Estimates, from a fitted model

# ML-estimated fundamental band gap [eV]; ML-estimated modulus of compression [GPa]
Tl0.91In0.9Sn0.09Se2 | 1.61 25
TiO1.96Te0.04 | 2.86 180
Ba1.85Mg0.15GeSb4S10 | 2.07 29
Ge2.4Si0.6Ho3O10.5 | 5.53 170
I-4 Cu1.85Ag0.15ZnSnSe4 | 0.99 59
TbV2BO8 | 3.24 120
Fm-3m Cs4SbInCl12 | 3.55 11
GdScS0.15O2.85 | 5.12 170